| compound | space group | system | method | remark | result |
|---|---|---|---|---|---|
| Mg4MnSe5 | I-4 | - | ML-hybrid DFT (HSE06) | - | electronic dielectric constant 4.40 |
| Ca$_{2}$LiIr$_{2}$Si$_{3}$ | I4/mmm | - | ML-DFT (r2SCAN) | - | free-carrier plasma frequency 3.71 eV |
| ZrTl$_{2}$Cd$_{4}$B$_{2}$O$_{12}$ | P1 | - | ML-DFT (r2SCAN) | without LO-TO splitting | top zone-centre optical mode 1094 cm⁻¹ |
| PdO$_{2}$ (palladium(IV) oxide) | P$\bar{3}$m1 | (11$\bar{2}$0) facet | ML-r2SCAN+U | - | IP 6.91 eV |